Surrogate-model predictions

compound & space group & case & method & remark & result \\
\hline
monoclinic HfO2 & P21/c & extra, interstitial Cr atom beside a Zr atom occupying a Hf site & ML-estimated HSE06 & shallow levels aren't counted & -1/-2 transition level relative to the CBM (downward) 0.28 eV \\
4H-SiC & - & Bi on the C site paired with an O atom at an interstitial site & estimated HSE06 & shallow levels aren't counted & transition level above valence band (+3/+2) 0.14 eV \\